At the ML-RPBE level, a (111) slab of GaPt2SbTe5 (P4mm, #99) shows a ΔE_O (RPBE) of 1.1 eV.